Estimated by a model fitted to DFT

When fcc Co(111) on a Fe3O4(100) substrate is calculated with surrogate r²SCAN+rVV10, the work of separation W_sep is 2.7 J m⁻². We ran surrogate r²SCAN+rVV10 on Fm-3m ErAs(100) on Pnma LaLuO3(001) (remark: this method failed a lab check: work of separation) and found that its work of separation W_sep is 1.2 J m⁻². When Fm-3m Cu(111) on R-3m MgCN2(11-20) is calculated with surrogate r²SCAN+rVV10 (remark: this method failed a lab check: work of separation), the work of separation W_sep is 0.8 J m⁻². We ran surrogate r²SCAN+rVV10 on MgAu(100) on a Ta3B2(111) substrate and found that its work of separation W_sep is 3.1 J m⁻². When Fd-3m LuRh2(111) on P6/mmm SrPd5(0001) is calculated with surrogate r²SCAN+rVV10, the work of separation W_sep is 4.7 J m⁻². We ran surrogate r²SCAN+rVV10 on ScB2(10-11) on an Al(110) substrate and found that its work of separation W_sep is 2.6 J m⁻². We ran surrogate r²SCAN+rVV10 on Ti2O3(01-12) on a ZnO(11-20) substrate (remark: this method failed a lab check: work of separation) and found that its work of separation W_sep is 2.5 J m⁻². When Ti6Ge5(011) on a Ga(001) substrate is calculated with surrogate r²SCAN+rVV10, the work of separation W_sep is 2.5 J m⁻². We ran surrogate r²SCAN+rVV10 on Ag3Sn(100) on a Tl(10-10) substrate and found that its work of separation W_sep is 1.1 J m⁻². We ran surrogate r²SCAN+rVV10 on β-W(100) on a V3Sb(100) substrate and found that its work of separation W_sep is 6 J m⁻². When Sb(0001) on ScN(001) (rock salt structure) is calculated with surrogate r²SCAN+rVV10 (remark: this method failed its lab check), the work of separation W_sep is 0.5 J m⁻². When Fm-3m Ag(111) on P-6m2 LiPd(10-11) is calculated with surrogate r²SCAN+rVV10, the work of separation W_sep is 2.3 J m⁻². We ran surrogate r²SCAN+rVV10 on C2/m Sr2Ru3O10(10-1) on I4/mmm Sr4As2O(001) (remark: this method failed a lab check: work of separation) and found that its work of separation W_sep is 1.7 J m⁻². We ran surrogate r²SCAN+rVV10 on I-43d Cu15Si4(110) on R-3m Bi(01-12) and found that its work of separation W_sep is 1.6 J m⁻². We ran surrogate r²SCAN+rVV10 on TiC(100) on a ZrNi3(10-11) substrate and found that its work of separation W_sep is 3.8 J m⁻². When a Nb(110) coating on AlPO4(10−12) (berlinite structure) is calculated with surrogate r²SCAN+rVV10 (remark: this method failed a lab check: a work of adhesion's change between two substrates), the work of separation W_sep is 2 J m⁻². When P42/mnm V8N(100) on P4/nmm LaCuOS(001) is calculated with surrogate r²SCAN+rVV10 (remark: this method failed a lab check: work of separation), the work of separation W_sep is 2.8 J m⁻². When P63/mmc MnSb(10-10) on Pbcn Rh2O3(001) is calculated with surrogate r²SCAN+rVV10 (remark: this method failed a lab check: work of separation), the work of separation W_sep is 2.3 J m⁻². When a Cr(110) coating on LaAlO3(11−20) (rhombohedral perovskite structure) is calculated with surrogate r²SCAN+rVV10 (remark: this method failed a lab check: a work of adhesion's change between two substrates), the work of separation W_sep is 1.9 J m⁻². We ran surrogate r²SCAN+rVV10 on BaSnO3(100) on a Ba2CaWO6(001) substrate and found that its work of separation W_sep is 3.1 J m⁻². We ran surrogate r²SCAN+rVV10 on a K(110) coating on TiSi2(010) (C54 structure) (remark: this method has passed no lab check, and failed one on pairs that react) and found that its work of separation W_sep is 1.1 J m⁻². We ran surrogate r²SCAN+rVV10 on Pbam Bi2Al4O9(010) on P-3m1 SrMg2Bi2(10-11) and found that its work of separation W_sep is 0.7 J m⁻². We ran surrogate r²SCAN+rVV10 on a Tl(0001) coating on Pd2Si(10−11) (Fe2P structure) (remark: this method has passed no lab check, and failed one on pairs that react) and found that its work of separation W_sep is 1.6 J m⁻². We ran surrogate r²SCAN+rVV10 on Fm-3m ZrB12(100) on P63/mmc Er(0001) and found that its work of separation W_sep is 4.3 J m⁻². We ran surrogate r²SCAN+rVV10 on Ir2Si(001) on a Ta3AlC2(0001) substrate and found that its work of separation W_sep is 5.4 J m⁻². We ran surrogate r²SCAN+rVV10 on P42/mnm MgTa2O6(101) on R-3c AlF3(01-12) and found that its work of separation W_sep is 1.2 J m⁻². We ran surrogate r²SCAN+rVV10 on V6C5(0001) on a WSe2(0001) substrate (remark: this method failed a lab check: work of separation) and found that its work of separation W_sep is 0.4 J m⁻². When Ru(0001) on a ZnSb(001) substrate is calculated with surrogate r²SCAN+rVV10 (remark: this method failed a lab check: work of separation), the work of separation W_sep is 2.5 J m⁻². We ran surrogate r²SCAN+rVV10 on NiTe2(0001) on a TlInSe2(110) substrate (remark: this method failed a lab check: work of separation) and found that its work of separation W_sep is 0.4 J m⁻². When CuS(0001) on an Al2TiO5(011) substrate is calculated with surrogate r²SCAN+rVV10 (remark: this method failed a lab check: work of separation), the work of separation W_sep is 0.6 J m⁻². When MgCu2(110) on a hexagonal CdSe(11-20) substrate is calculated with surrogate r²SCAN+rVV10 (remark: this method failed a lab check: work of separation), the work of separation W_sep is 1.4 J m⁻². We ran surrogate r²SCAN+rVV10 on NbIr3(110) on a RhSi(100) substrate and found that its work of separation W_sep is 4.5 J m⁻².